Predictions of a model fitted to DFT for real and hypothetical materials (not calculations)

Formula; Symmetry; Theory; Result
Ag3SbSe4(001); I-42m; ML-r²SCAN+rVV10; surface energy σ 0.34 J m⁻²
La3Rb2S8; C2/m; ML-r²SCAN+rVV10; enthalpy of formation -1.73 eV per atom